Rough figures, taken from calculations and perturbed at random

When the oxygen–tungsten complex (Oᵢ–W_Hf) in monoclinic HfO₂ is calculated with approximate HSE06, the (-/0) level's depth below the conduction band minimum is 2.48 eV.
When a scandium-for-zirconium substitution in monoclinic ZrO₂ (space group P2₁/c, monoclinic) is calculated with approximate HSE06, the (-/0) level relative to the valence band maximum is 1.02 eV.